Calculated results with some random noise added

[approximate HSE06] alpha-Al2O3, nearest-neighbour pair of C on the Al sublattice and substitutional Mg on the Al site: stabilization energy of the pair in C_Al(+2) + Mg_Al(0) → C_Al–Mg_Al(+2) = 1.29 eV
[approximate HSE06] monoclinic HfO2 in P21/c, vacancy of Hf next to interstitial H (remark: the host may rearrange around v_Hf–H_i(+1); the host may rearrange around v_Hf–H_i(0)): +1/0 level, VBM-referenced = 1.76 eV
[approximate HSE06] cuprite Cu2O, Zn in place of one Cu atom next to Zn at a Cu site: binding energy (positive if they attract) (Zn_Cu(0) + Zn_Cu(+1) → Zn_Cu–Zn_Cu(+1)) = 0.6 eV
[approximate r2SCAN] Hf0.5Zr0.5O2 in hafnia's polar orthorhombic form, with Hf and Zr in alternate (001) planes, +1 state of interstitial K atoms: diffusion barrier (along [0 0 1]) = 1.6 eV